Machine-learning estimates, not calculations

Within ML-HSE06, the K_Hf-Si_O pair in HfZrO4 [Pc] (an ordered alloy) (remark: shallow levels aren't counted) is found to have a ε(+3/+1) referenced to the valence band edge of 2.69 eV.
The first-neighbour pair formed by the V_N defect and Re at a site normally held by Al in wurtzite AlN [P63mc] was studied in ML-predicted HSE06 (remark: shallow levels aren't counted), where its ε(-2/-3) − E_V equals 5.6 eV.